Approximate values from a learned model for possibly hypothetical materials (not calculations)

Mo3Si on amorphous SiO2 by ML-r²SCAN (remark: a learned potential made the glass) → rigid work of separation 1.1 J/m2
Ti3La gate on amorphous zirconia, with 4.5 interfacial O atoms per nm² by ML-r²SCAN (remark: a learned potential made the glass) → rigid work of separation 3.9 J/m2
Re3Lu gate on amorphous zirconia, with 2 interfacial O atoms per nm² by ML-r²SCAN (remark: a learned potential made the glass) → rigid work of separation 4.0 J/m2
largely disordered IrPb gate on amorphous hafnium oxide by ML-r²SCAN (remark: a learned potential made the glass) → rigid work of separation 0.6 J/m2
Sb3Sc on amorphous SiO2 by ML-r²SCAN (remark: a learned potential made the glass) → rigid work of separation 0.5 J/m2
Pd3Hf gate on amorphous hafnium oxide by ML-r²SCAN (remark: a learned potential made the glass) → rigid work of separation 1.9 J/m2
FeRu on amorphous ZrO2 by ML-r²SCAN (remark: a learned potential made the glass) → rigid work of separation 2.1 J/m2
largely disordered La3W on amorphous HfSiO4 with 2 O/nm² between them by ML-r²SCAN (remark: a learned potential made the glass) → rigid work of separation 3.0 J/m2